Estimates, from a fitted model

Columns: ML-estimated bandgap [eV]; ML-estimated thermal conductivity [W/(m K)]; ML-estimated bulk modulus [GPa]; ML-estimated Young's modulus [GPa]
CsAs<sub>0.15</sub>P<sub>0.85</sub>Se<sub>6</sub> = 2.01 0.54 14 18
hexagonal MoS<sub>1.1</sub>Se<sub>0.9</sub> (space group P6<sub>3</sub>/mmc) = 1.70 38 51 90
orthorhombic Mg<sub>2</sub>ZrO<sub>4</sub> (space group Pnma) = 5.80 4.9 140 220
Lu<sub>0.8</sub>Sc<sub>0.2</sub>F<sub>3</sub> = 9.32 2.8 90 120
AgGa<sub>3</sub>As<sub>2</sub>Te<sub>1.5</sub>Se<sub>0.5</sub> = 0.92 1.7 58 72
orthorhombic Sn<sub>0.69</sub>Ge<sub>0.31</sub>Se (space group Pnma) = 0.94 1.0 35 43
Mn<sub>3</sub>Bi<sub>7</sub>BrO<sub>13</sub> = 2.22 1.2 55 68
Cd0.04Hg0.96Se2 (space group Pa-3) = 1.25 0.79 47 43
Tl(AgS)<sub>2</sub> = 1.08 4.2 39 34
Sr<sub>6</sub>CuNiGe<sub>7</sub>N<sub>10</sub> = 1.80 2.8 90 120
KTmCdTe<sub>3</sub> = 1.79 0.8 23 33
Ce<sub>3</sub>Er<sub>3</sub>Pt<sub>2</sub>S<sub>13</sub> = 1.05 1.4 80 90
Ba<sub>3</sub>Li<sub>9</sub>P<sub>9</sub>H<sub>2</sub>S<sub>25</sub> = 3.66 1.2 29 39
Cd<sub>3</sub>As<sub>1.19</sub>N<sub>0.81</sub> = 0.16 2.4 75 76
Cu<sub>0.6</sub>Pt<sub>0.4</sub>I = 1.58 1.2 33 35
Sr<sub>2</sub>ScPtS<sub>6</sub> = 1.40 1.6 65 70